Estimated by a model fitted to DFT

crystal, space group, system, functional, remark, result
GaSb (gallium antimonide), -, "lanthanum–vacancy pair moving on the gallium sublattice, +3 charge state", surrogate r2SCAN, -, migration barrier 2.11 eV
diamond cubic Si, Fd-3m, "interstitial vanadium (V, which isn't a vacancy) next to interstitial vanadium (V, which isn't a vacancy)", surrogate HSE06, shallow levels aren't counted, (1+/0) level relative to the valence band maximum 0.73 eV
quartz (silica), #154, (Be_Si + Be_Si) complex, ML-estimated HSE06, shallow levels aren't counted, (0/1−) level relative to the valence band maximum 2.41 eV
cubic Y2O3, Ia-3, C on Y's site next to interstitial O, ML-HSE06, shallow levels aren't counted, (3+/2+) level's depth below the conduction band minimum 4.92 eV
alpha-alumina, #167, (Y_Al + Co_i) complex, ML-estimated HSE06, -, binding energy of the complex (isolated defects minus complex) for E_F at the CBM 0.67 eV
tetragonal SrTiO3, I4/mcm, P on Sr's site next to Sb on Sr's site, surrogate HSE06, -, binding energy of the complex (isolated defects minus complex) for neutral pair from neutral constituents 0.87 eV
GaAs, F-43m, "Ba migration by the interstitial mechanism, zinc-blende, charge +2", ML-predicted HSE06, -, migration barrier 1.45 eV
zircon-type ZrSiO4, -, (Ga_Zr + V_O) complex, ML-HSE06, -, binding energy of the complex (isolated defects minus complex) for neutral pair from neutral constituents 3.46 eV